Task: estimate the ML-r2SCAN+rVV10 result for the TmMg(100)/SrS(100) interface (remark: this method failed a lab check).
Answer: ideal work of separation (W_sep) 0.85 J/m²

Task: estimate the ML-r2SCAN+rVV10 result for the YNi2(111)/Cu2WS4(001) interface (remark: this method failed a lab check).
Answer: ideal work of separation (W_sep) 2.06 J/m²

Q: What does ML-r2SCAN+rVV10 give for Fm-3m DyH2(111) on P4/mmm CoPt(100) (remark: this method failed a lab check)?
A: The ideal work of separation (W_sep) is 3.30 J/m².

Q: What does ML-r2SCAN+rVV10 give for the ilmenite-type CaSnO3(10-14)/ZrCoBi(110) interface (remark: this method failed a lab check)?
A: The ideal work of separation (W_sep) is 2.10 J/m².

Task: estimate the ML-r2SCAN+rVV10 result for Pa-3 PtAs2(110) on Cc Cu2GeS3(010) (remark: this method failed a lab check).
Answer: ideal work of separation (W_sep) 1.23 J/m²

Task: estimate the ML-r2SCAN+rVV10 result for the InGaSb2(100) [zincblende (110)]/InSb(100) interface (remark: this method failed a lab check).
Answer: ideal work of separation (W_sep) 0.99 J/m²

Task: estimate the ML-r2SCAN+rVV10 result for the BiS2(110)/hexagonal CdSe(10-10) interface (remark: this method failed a lab check).
Answer: ideal work of separation (W_sep) 0.52 J/m²

Q: What does ML-r2SCAN+rVV10 give for the AgLaOS(103)/BaHfN2(001) interface (remark: this method failed a lab check)?
A: The ideal work of separation (W_sep) is 1.09 J/m².

Task: estimate the ML-r2SCAN+rVV10 result for Fm-3m TiN(100) on P42/mnm Ti2N(110) (remark: this method failed a lab check).
Answer: ideal work of separation (W_sep) 3.23 J/m²

Task: estimate the ML-r2SCAN+rVV10 result for the SnS2(0001)/AuI(001) interface (remark: this method failed a lab check).
Answer: ideal work of separation (W_sep) 0.18 J/m²

Task: estimate the ML-r2SCAN+rVV10 result for the NiSi2(110)/TiAlN2(001) [rock salt (100)] interface (remark: this method failed a lab check).
Answer: ideal work of separation (W_sep) 2.15 J/m²

Task: estimate the ML-r2SCAN+rVV10 result for the AlGaN2(010) [wurtzite (10-10)]/BaNiO3(11-20) interface (remark: this method failed a lab check).
Answer: ideal work of separation (W_sep) 1.61 J/m²

Task: estimate the ML-r2SCAN+rVV10 result for the TiAl3(001)/ScCl3(0001) interface (remark: this method failed a lab check).
Answer: ideal work of separation (W_sep) 0.37 J/m²

Q: What does ML-r2SCAN+rVV10 give for the BP(110)/rhombohedral BaTiO3(11-20) interface (remark: this method failed a lab check)?
A: The ideal work of separation (W_sep) is 1.45 J/m².

Q: What does ML-r2SCAN+rVV10 give for the HfS2(0001)/OsP2(001) interface (remark: this method failed a lab check)?
A: The ideal work of separation (W_sep) is 0.78 J/m².

Task: estimate the ML-r2SCAN+rVV10 result for the HgCdO2(11-1)/LiNbO2(0001) interface (remark: this method failed a lab check).
Answer: ideal work of separation (W_sep) 1.14 J/m²

Task: estimate the ML-r2SCAN+rVV10 result for the Ag(111)/LaZn5(11-21) interface (remark: this method failed a lab check).
Answer: ideal work of separation (W_sep) 2.10 J/m²

Task: estimate the ML-r2SCAN+rVV10 result for the Mg2SiO4(010)/BeO2H2(011) interface (remark: this method failed a lab check).
Answer: ideal work of separation (W_sep) 1.38 J/m²

Task: estimate the ML-r2SCAN+rVV10 result for the cubic C(100)/Mg2NF(001) interface (remark: this method failed a lab check).
Answer: ideal work of separation (W_sep) 1.90 J/m²

Q: What does ML-r2SCAN+rVV10 give for the Y3Ge5(010)/ThIr5(10-10) interface (remark: this method failed a lab check)?
A: The ideal work of separation (W_sep) is 3.48 J/m².

Task: estimate the ML-r2SCAN+rVV10 result for the hexagonal Si3N4(0001)/SnS2(0001) interface (remark: this method failed a lab check).
Answer: ideal work of separation (W_sep) 0.69 J/m²

Q: What does ML-r2SCAN+rVV10 give for the TiSb2(110)/MnF2(101) interface (remark: this method failed a lab check)?
A: The ideal work of separation (W_sep) is 0.93 J/m².

Q: What does ML-r2SCAN+rVV10 give for the AgInSe2(101)/K3Sb(0001) interface (remark: this method failed a lab check)?
A: The ideal work of separation (W_sep) is 0.77 J/m².

Q: What does ML-r2SCAN+rVV10 give for the Ta2C(10-10)/ZrSi2(010) interface (remark: this method failed a lab check)?
A: The ideal work of separation (W_sep) is 5.09 J/m².